Estimates, from a fitted model

# ML-estimated band-gap energy [electronvolts]; ML-estimated formation enthalpy [eV per atom]; ML-estimated Debye temperature Θ_D [K]; ML-estimated melting point [K]
Cs2ZnGe3O8, 5.00 -2.0 295 1303
Rb2Yb2P2Se7, 1.52 -1.2 157 1057
NaPb4I3Cl6, 3.19 -1.1 135 698
Na0.85K0.15F, 10.71 -3.0 452 1145
Sr7H12F2, 3.95 -1.1 383 1295
Cs2Ga2SiS6, 3.73 -1.2 198 1091
ZnMoO3, 1.50 -1.9 480 1512
Ga0.9Hg0.1Sb0.87Te0.13, 0.63 -0.22 237 898